crystal  functional  remark  rigid work of separation [J m⁻²]
NbGa/a-ZrO2  ML-r2SCAN  a learned potential made the glass  1.43
CrHf/a-ZrO2  ML-r2SCAN  a learned potential made the glass  4.09